Fm-3m LiCl(100) on P42/mnm TiO2(100) | ML-r2SCAN+rVV10 with HSE06 band edges | electron barrier from TiO2 into LiCl 4.68 eV
Sr5N4P4 (No. 12) | ML-r2SCAN with spin–orbit coupling | linear spin-splitting coefficient for holes 0.0000 eV Å
HfAs (No. 194) | ML-DFT-r2SCAN | lowest plasmon energy 19.5 eV
Li6MnCu2Ge3S8 (Cc), at 300 K | ML-DFT-r2SCAN | off-diagonal contribution to lattice thermal conductivity in percent 11.9